Au(001)–NaF(110) interface; ML-r2SCAN+rVV10 with HSE06 band edges; Schottky barrier height for electrons 4.48 eV
Sc3Al in contact with amorphous HfO2; ML-r2SCAN (remark: a learned potential made the glass); rigid work of separation 3.97 J/m²
V(110)–ZrSi2(001) interface; ML-r2SCAN+rVV10 (remark: this method failed a lab check); W_sep 4.29 J/m²
orthorhombic Co2 In1 Sm1 (Pmma, No. 51), Co and In on each other's sites, charge: 0; ML-r2SCAN; site-exchange energy for two neighboring atoms 1.22 eV
tetragonal ordered Hg0.5Zn0.5Se (I-42d, No. 122), (102) facet, from the bulk band edges; ML-HSE06; ionization energy 6.00 eV
amorphous Si0.61Ba0.26La0.13O0.75N0.62; ML-r2SCAN+rVV10 (remark: a learned potential made the glass); E-modulus 83 GPa
triclinic C11H6AgNO4 (P-1, No. 2); ML-r2SCAN+rVV10; conduction-band effective mass 5.5 m_e
WSi2(110)/ML BiOBr contact; ML-r2SCAN+rVV10 with HSE06 band edges (remark: this method failed a lab check); Schottky barrier height for electrons -0.56 eV
NiCu2Au8 (C2/m), (20-3) surface; ML-RPBE; DFT-RPBE adsorption energy E_ads of N 1.47 eV
CdTe(110)/CaCN2(11-20) heterostructure; ML-r2SCAN+rVV10 with HSE06 band edges; valence band discontinuity ΔE_v (positive if higher in the film) 0.85 eV
monoclinic Bi1 Cu1 Mg1 S3 (P21/m, No. 11), Bi and Mg on each other's sites, charge: 0; ML-r2SCAN+rVV10; site-exchange energy for two neighboring atoms 0.65 eV
CaSnN2 (P312), temperature: 300; ML-r2SCAN; r2SCAN-BTE orientationally averaged lattice thermal conductivity at 300 K in the isotopically pure limit 9.5 W/(m·K)
rhombohedral F28 Mg1 Na8 U3 (R3, No. 146), at a temperature of 300 K; ML-r2SCAN; phonon thermal conductivity of the isotopically pure crystal 0.67 W/(m·K)
monoclinic Al1 Cr4 Ga2 Na1 O8 (C2/c, No. 15); ML-HSE06; high-frequency relative permittivity 5.27
Ni2Sn3HgBi2 (Fmmm); ML-r2SCAN+rVV10; predicted electronic band gap 0.00 eV
Rb2GeOSe2 (C2/m); ML-r2SCAN+rVV10; hole mass 2.66 m_e
monolayer Bi2Se3 on TaS2; ML-r2SCAN+rVV10 with HSE06 band edges (remark: this method failed a lab check); Schottky barrier height for electrons 0.47 eV
Sn(100)–AlN(10−10) interface; ML-r2SCAN+rVV10 (remark: this method failed a lab check); W_sep 1.29 J/m²
hexagonal Ga3 La1 Zn2 (P-62m, No. 189); ML-r2SCAN; predicted electronic band gap 0.00 eV
orthorhombic Nb1 O20 Sb3 Sr10 (Pna21, No. 33); ML-r2SCAN; predicted electronic band gap 3.49 eV
hexagonal Ga1 In2 Si1 (P63/mmc, No. 194), neutral V(Ga) center, Ga-rich limit; ML-r2SCAN; ΔE_f 0.42 eV
orthorhombic Al12 Ba3 Se20 (Pmn21, No. 31); ML-r2SCAN; conduction-band effective mass 0.87 m_e
In4Sn3O12(01-1) deposited on KPrO2(10-14); ML-r2SCAN+rVV10 (remark: this method failed a lab check); W_sep 1.30 J/m²
La0.5Bi0.5Al0.25Sc0.75O3/KNbO3 heterostructure, strained to KNbO3 (001); an ML model of a dielectric-dependent hybrid with spin–orbit coupling (remark: this method failed a lab check); valence band discontinuity ΔE_v (positive if higher in the first layer) 0.76 eV